At the ML-r²SCAN level, amorphous K37Y33La30 oxide (remark: a learned potential made the glass) shows a static dielectric constant of 17.

According to ML-r²SCAN, amorphous Hf57Ni23Si20 oxide (remark: a learned potential made the glass) has a static dielectric constant of 14.

At the ML-r²SCAN level, amorphous Si25Te58S17 (remark: a learned potential made the glass) shows a static dielectric constant of 12.

At the ML-r²SCAN level, amorphous Ge26Ta13S42Te19 (remark: a learned potential made the glass) shows a static dielectric constant of 14.

At the ML-r²SCAN level, amorphous 81HfO2-19GeO2 (mol%) (remark: a learned potential made the glass) shows a static dielectric constant of 17.

According to ML-r²SCAN, amorphous 93HfO2-7WO3 (mol%) (remark: a learned potential made the glass) has a static dielectric constant of 18.

At the ML-r²SCAN level, amorphous In82Hf9Ta9 oxide (remark: a learned potential made the glass) shows a static dielectric constant of 18.

According to ML-r²SCAN, amorphous 63.9TiO2-25.9Bi2O3-10.2Al2O3 (mol%) (remark: a learned potential made the glass) has a static dielectric constant of 26.

According to ML-r²SCAN, amorphous 34.2La2O3-32.5Al2O3-33.3ZrO2 (mol%) (remark: a learned potential made the glass) has a static dielectric constant of 19.

At the ML-r²SCAN level, amorphous Se39As20Te41 (remark: a learned potential made the glass) shows a static dielectric constant of 21.

At the ML-r²SCAN level, amorphous 59.5B2O3-34.7SiO2-5.8Ta2O5 (mol%) (remark: a learned potential made the glass) shows a static dielectric constant of 4.2.

At the ML-r²SCAN level, amorphous 57.1SiO2-28.6BaO-14.3B2O3 (mol%) (remark: a learned potential made the glass) shows a static dielectric constant of 7.1.

At the ML-r²SCAN level, amorphous Si0.86Al0.14O0.886N0.696 (remark: a learned potential made the glass) shows a static dielectric constant of 6.4.

According to ML-r²SCAN, amorphous 89Nb2O5-11Na2O (mol%) (remark: a learned potential made the glass) has a static dielectric constant of 23.

At the ML-r²SCAN level, amorphous Ta67B33 oxide (remark: a learned potential made the glass) shows a static dielectric constant of 14.

At the ML-r²SCAN level, In85C15 glass (ρ = 2.272 g/cm³) (remark: a learned potential made the glass) shows a static dielectric constant of 22.

At the ML-r²SCAN level, amorphous 39.9In2O3-37.8SiO2-22.4WO3 (mol%) (remark: a learned potential made the glass) shows a static dielectric constant of 12.

At the ML-r²SCAN level, amorphous Ta18Sn10Te33Se39 (remark: a learned potential made the glass) shows a static dielectric constant of 23.

At the ML-r²SCAN level, amorphous P0.8Zn0.2O0.797N0.935 (remark: a learned potential made the glass) shows a static dielectric constant of 8.

At the ML-r²SCAN level, amorphous 75.3SnO2-21.6TiO2-3.1Al2O3 (mol%) (remark: a learned potential made the glass) shows a static dielectric constant of 16.

At the ML-r²SCAN level, amorphous 65SiO2-35CaO (mol%) (remark: a learned potential made the glass) shows a static dielectric constant of 7.1.

At the ML-r²SCAN level, amorphous 88In2O3-12P2O5 (mol%) (remark: a learned potential made the glass) shows a static dielectric constant of 15.

At the ML-r²SCAN level, amorphous 64SnO2-36SiO2 (mol%) (remark: a learned potential made the glass) shows a static dielectric constant of 10.

At the ML-r²SCAN level, amorphous Bi79Mo21 oxide (remark: a learned potential made the glass) shows a static dielectric constant of 26.